Predictions of a model fitted to DFT for known or invented materials (not first-principles results)

At the ML-HSE06 level, the tetragonal beryllium silicon nitride(103) surface (I$\bar{4}$2d, tetragonal) (from the bulk band edges) shows a VBM depth below vacuum of 7.71 eV.

At the ML-r2SCAN+rVV10 level, tetragonal hafnium nickel phosphide HfNi$_{4}$P$_{2}$ (P4$_{2}$/mnm, tetragonal) shows an intraband plasma frequency of 3.14 eV.

At the ML-r2SCAN level, the rhombohedral stannic sulfide(11$\bar{2}$0) surface (R3c, rhombohedral) shows a VBM depth below vacuum of 6.45 eV.

At the ML-r2SCAN with HSE06's shift level, Ti–Ga–Te glass (22 at.% Ti, 7 at.% Ga and 71 at.% Te) (remark: a learned potential made the glass; this method failed a lab check) shows a predicted band gap energy by the Tauc method of 0.93 eV.

At the ML-r2SCAN+rVV10 level, trigonal Cs$_{3}$Mg$_{2}$Si$_{3}$H$_{7}$ (P321, trigonal) shows a CBM effective mass of 0.57 m_0.

At the ML-r2SCAN, quasi-harmonic to first order level, rhombohedral intermetallic Mg$_{7}$Ag$_{12}$Ga (R3m, rhombohedral) shows an average linear CTE at 300 K (r2SCAN) of 20.1 ppm/K.

At the ML model of a learned potential level, amorphous Ga18Sb3Se79 shows a density (d) of 4.44 g/cc.

According to ML-r2SCAN, orthorhombic Ba$_{2}$OsO$_{3}$N (Immm, orthorhombic) has a formation energy per atom of -1.89 eV per atom.

At the ML-r2SCAN with HSE06 band edges level, zinc sulfide (001) with a MgGa$_{2}$ overlayer (remark: this method failed a lab check) shows an n-type SBH of 0.92 eV.

According to ML-HSE06 with spin–orbit coupling, the Hg$_{0.4375}$Cd$_{0.5625}$S$_{0.8125}$Te$_{0.1875}$/InP$_{0.8125}$As$_{0.1875}$ interface, coherently strained to (001)-oriented InP (remark: this method failed a lab check) has a VBM of Hg$_{0.4375}$Cd$_{0.5625}$S$_{0.8125}$Te$_{0.1875}$ relative to InAs$_{0.1875}$P$_{0.8125}$ of -0.17 eV.

At the ML-HSE06 level, the trigonal SrFeTeO$_{6}$(10$\bar{1}$3) surface (P$\bar{3}$1c, trigonal) (from the bulk band edges) shows a VBM depth below vacuum of 7.17 eV.

At the ML-r2SCAN level, Ir2NbSi (Cmcm) shows an intraband plasma frequency of 3.79 eV.

At the ML-r2SCAN level, orthorhombic lanthanum ruthenium germanide La$_{3}$RuGe$_{3}$ (Cmcm, orthorhombic) shows a formation energy per atom of -0.77 eV per atom.

At the ML-r2SCAN+rVV10 level, amorphous Hf50Al39Si11 oxynitride with 50% N (remark: a learned potential made the glass) shows a formation energy per atom of -2.43 eV per atom.

According to ML-r2SCAN, monoclinic Rb$_{5}$TiO$_{4}$(OH) (C2/m, monoclinic) has an ε$_{inf}$ of 2.69.

According to ML-PBEsol, CaTi18Sb2O5 (I4/mmm) has a predicted energy band gap of 0.00 eV.

At the ML-r2SCAN level, tetragonal intermetallic LuRuAl$_{5}$ (P4/mmm, tetragonal) shows a compression modulus of 107 GPa.

According to ML-r2SCAN+rVV10 with HSE06 band edges, orthorhombic platinum silicide (101)/hexagonal YCuO$_{2}$ (10$\bar{1}$0) (remark: this method failed a lab check) has an n-type SBH of 2.06 eV.

At the ML-r2SCAN+rVV10 level, the Cu$_{3}$Au (111)–monolayer molybdenum disulfide interface shows an ideal work of separation (unrelaxed) of 0.84 J m-2.

At the ML-r2SCAN+rVV10 level, amorphous Sb61P11Se28 (remark: a learned potential made the glass) shows a formation energy per atom of 0.01 eV per atom.

According to ML-HSE06+D3, BaSrCuAlO3Te (P4/nmm) has a predicted energy band gap of 2.06 eV.

According to ML-HSE06, FrMnCl3 (I41/a) has an ε$_{inf}$ of 2.87.

According to ML-r2SCAN+rVV10, the cobalt disilicide (111)–monolayer α-In$_{2}$Se$_{3}$ (tetrahedral indium down) interface has an ideal work of separation (unrelaxed) of 0.31 J m-2.

According to ML-r2SCAN, GaBe2AgSe4 (101) (I-42m, no. 121) (from the bulk band edges) has a VBM depth below vacuum of 5.72 eV.

According to an ML model of a learned potential, amorphous Ga97V3 oxide has a density (d) of 4.26 g/cc.

At the ML-r2SCAN+U level, monoclinic Mg$_{2}$Zr$_{5}$V$_{4}$Zn$_{3}$O$_{24}$ (Cc, monoclinic) shows an ε$_{inf}$ of 4.73.

At the ML-r2SCAN level, monoclinic yttrium copper scandium telluride YCu$_{2}$ScTe$_{4}$ (P2/m, monoclinic) shows a CBM effective mass of 0.54 m_0.

According to ML-r2SCAN, Ru2ErGe (P4/mmm, no. 123) has a compression modulus of 178 GPa.

According to ML-r2SCAN, tetragonal yttrium copper silicide YCu$_{2}$Si$_{3}$ (P4mm, tetragonal) has a shear modulus of 62 GPa.

At the ML-r2SCAN with HSE06's shift level, TePbAlBiO$_{x}$ glass (Te:Pb:Al:Bi = 41:27:24:8) (remark: a learned potential made the glass; this method failed a lab check) shows a predicted band gap energy by the Tauc method of 3.59 eV.

According to ML-r2SCAN+U+rVV10 and HSE06, triclinic manganese chromium vanadium oxide MnCr$_{2}$VO$_{6}$ (P1, triclinic) has a static dielectric constant κ of 16.4.

According to ML-r2SCAN+rVV10, monoclinic gallium zirconium chloride GaZr$_{2}$Cl$_{4}$ (C2/m, monoclinic) has an intraband plasma frequency of 1.97 eV.